NiGeP2O7 in C2 by ML-r²SCAN+U → hole mass 4 m_e
SrAg(SO4)2 in C2/m by ML-r2SCAN meta-GGA → hole mass 4 m_e
CsNaLi4Sb2 in Pmm2 by ML-r²SCAN+rVV10 → hole mass 0.4 m_e
YAlSiO in P6_3mc by ML-r²SCAN, without spin-orbit coupling, averaged at 300 K, over all directions → mean hole mass 0.5 mₑ
BaZnNbN3 in Cmcm by ML-r2SCAN meta-GGA → hole mass 0.8 m_e
Sr3SbI3 in Pm-3m by ML-r²SCAN+rVV10 → hole mass 0.5 m_e
AgTaSb2O6(Sb2O7) in R-3c by ML-r2SCAN meta-GGA → hole mass 10 m_e
Sn3Np2PuSe6 in C2/m by ML-r²SCAN+rVV10 → hole mass 0.9 m_e
MnGa2F6 in Imma by ML-r²SCAN+U → hole mass 4 m_e
LiGaHfCl6 in Immm by ML-r²SCAN+rVV10 → hole mass 1.0 m_e
Bi6MgO7(PO4)2 in C2 by ML-r2SCAN meta-GGA → hole mass 5 m_e
Se7H6GdFO2 in P-1 by ML-r²SCAN+rVV10 → hole mass 2.9 m_e
KCe2N3 in P6_3/mmc by ML-r2SCAN meta-GGA → hole mass 1.7 m_e
Ga4TiO8 in C2/m by ML-r2SCAN meta-GGA → hole mass 5 m_e
LuMoO3 in P2_1/c by ML-r2SCAN meta-GGA → hole mass 6 m_e
Fr8V4Se8S3O in P1 by ML-r²SCAN+rVV10 → hole mass 14 m_e
ScYO2I2 in P4mm by ML-r²SCAN+rVV10 → hole mass 0.7 m_e
C8H5F3Sb2O in P-1 by ML-r²SCAN+rVV10 → hole mass 3.0 m_e
C2H14N2O6P2 in P2_1/c by ML-r²SCAN+rVV10 → hole mass 11 m_e
Be4MnO5 in Pmn2_1 by ML-r²SCAN+U → hole mass 7 m_e
SrB2C2 in Cmce by ML-r2SCAN meta-GGA → hole mass 0.5 m_e
Zn2SbN3 in C2/m by ML-r²SCAN+rVV10 → hole mass 1.0 m_e
P5H5ClS2 in P2_1/c by ML-r²SCAN+rVV10 → hole mass 4 m_e
Bi10C4F17 in P-1 by ML-r²SCAN+rVV10 → hole mass 4 m_e